Task: estimate the ML-HSE06 result for monoclinic Ca₆SeTe₅ (space group C2/m).
Answer: optical dielectric constant 5.64

Q: What does ML-r2SCAN+rVV10 give for C3H7NO7Zn (space group P212121)?
A: The heat of formation is -0.94 eV/atom.

Task: estimate the ML-r²SCAN result for hexagonal Hf₅As₄ (10-10) (space group P6₃/mcm).
Answer: WF 4.07 eV

Q: What does ML-HSE06 give for trigonal ZrNaRbF₆ (space group P-31c)?
A: The predicted energy band gap is 9.20 eV.

Q: What does ML-r²SCAN give for monoclinic Zr₈O₃N₂ (space group C2/m)?
A: The bulk modulus K is 180 GPa.

Task: estimate the ML-r²SCAN result for Cr2AsSe3 (space group Pm).
Answer: bulk modulus K 67 GPa

Task: estimate the ML-r²SCAN result for a-Al₂O₃ with a CdPd metal gate (remark: a learned potential made the glass).
Answer: W_sep (unrelaxed) 0.83 J m⁻²

Q: What does ML-r²SCAN give for monoclinic Mg₃Fr₂H₈ (space group C2/m)?
A: The bulk modulus K is 22.3 GPa.

Task: estimate the ML-r²SCAN result for tetragonal ordered LaIn₀.₂₅Ga₀.₇₅ (space group I4mm).
Answer: plasma energy 2.37 eV

Q: What does ML-r²SCAN give for the (041) surface of Hf2Os (space group Cmcm)?
A: The surface energy per unit area is 2.23 J m⁻².

Task: estimate the ML-r²SCAN result for monoclinic Y₁₅MgGe₁₆ (space group Cm).
Answer: bulk modulus K 80 GPa

Q: What does ML-r2SCAN+rVV10 give for monoclinic AlCdSiAs₃ (010) (space group Cc) (from the bulk band edges)?
A: The IP is 5.25 eV.

Q: What does ML-r2SCAN+rVV10 with HSE06 band edges give for AgInTe₂(110) contacted by WN(0001) (remark: this method failed a lab check)?
A: The φBn is -0.15 eV.

Q: What does ML-r2SCAN+rVV10 give for Na2SnHgCl6 (space group R3)?
A: The predicted energy band gap is 2.12 eV.

Q: What does ML-r2SCAN with HSE06 band edges give for F vacancy in TbBi2O4F (space group P4/mmm) (in the growth that favours it most) (remark: further charges may be stable)?
A: The formation energy with the Fermi level at midgap is -0.95 eV.

Task: estimate the ML-r²SCAN result for Li2CaSiTe4 (space group I-42m).
Answer: κL (avg., isotopically pure, 300 K, r2SCAN-BTE) 1.16 W/(m K)

Q: What does ML-r2SCAN+rVV10 give for In(101) on W-ended WC(0001) (tungsten carbide structure) (remark: this method failed a lab check)?
A: The ideal work of separation is 2.86 J m⁻².

Task: estimate the ML-r2SCAN+rVV10 result for amorphous Al35Si32Ti25B8 oxide (remark: a learned potential made the glass).
Answer: density ρ 2.83 g/cm3

Q: What does ML-r²SCAN give for orthorhombic AgPd₆₃ (space group Fmm2)?
A: The bulk modulus K is 180 GPa.

Q: What does ML-r²SCAN give for amorphous Si92Y8 oxynitride with 62% N (remark: a learned potential made the glass)?
A: The static relative permittivity is 8.0.

Q: What does ML-r2SCAN with hybrid band edges give for amorphous Al0.8Ba0.2O1.4 on monolayer WSe2 (remark: a learned potential made the glass; this method failed a lab check)?
A: The Ec(Al₀.₈Ba₀.₂O₁.₄) - Ec(WSe₂) is 2.20 eV.

Q: What does ML-r²SCAN give for orthorhombic FeZnPS (space group Pmn2₁) (temperature: 300)?
A: The κL (avg., isotopically pure, 300 K, r2SCAN-BTE) is 24.3 W/(m K).

Task: estimate the ML-r²SCAN result for triclinic C₁₃H₂₁NO₄S (space group P-1).
Answer: κL (avg., isotopically pure, 300 K, r2SCAN-BTE) 1.31 W/(m K)

Q: What does ML-RPBE give for monoclinic Zn₇Au₄Y₃ (100) (space group C2/m)?
A: The RPBE-calculated nitrogen adsorption energy ΔE_N* is -0.68 eV.